## AlGe3N5 [P63mc, #186]
ML-HSE results
predicted energy band gap: 2.4 eV

## Zn2Ti8O8N12H20BrCl3 [P1]
ML-HSE06+D3 results
predicted energy band gap: 3.0 eV